Calculated results with some random noise added

Crystal; Symmetry; System; Functional; Remark; Result
baddeleyite-type HfO2; -; fluorine atom at an interstitial site beside substitutional carbon on the oxygen sublattice; approximate HSE06; "C_O–F_i can rearrange into a lower defect; F_i can rearrange into a lower defect"; energy gain upon C_O(-2) + F_i(-1) → C_O–F_i(-3) -0.14 eV
θ-Al2O3; -; single H interstitial in the first coordination shell of F on the O sublattice; approximate HSE06; -; +2/0 level, VBM-referenced 3.77 eV
wurtzite GaN; P63mc; Ge in place of one Ga atom beside C substituting for Ga; approximate HSE06; -; defect-pair binding energy for C_Ga(+1) + Ge_Ga(+1) + e⁻ → C_Ga–Ge_Ga(+1) 0.34 eV